Properties predicted by machine learning for materials that may not exist (not simulated directly).

| formula | space group | theory | plasma frequency [eV] |
|---|---|---|---|
| Y<sub>3</sub>Al<sub>4</sub>Ge<sub>2</sub> | C2/m, No. 12 | ML-r2SCAN | 3.64 |
| Ra4Zn12CdSnPt5 | C2 | ML-r2SCAN | 2.85 |